Estimates for ideal, clean interfaces

1. bcc Li(100) deposited on bcc K(100): surrogate r2SCAN+rVV10 work of separation (WoS) 0.36 J/m2
2. P42/mnm CoF2(101) on P42/mnm SnO2(100): surrogate r2SCAN+rVV10 work of separation (WoS) 1.56 J/m2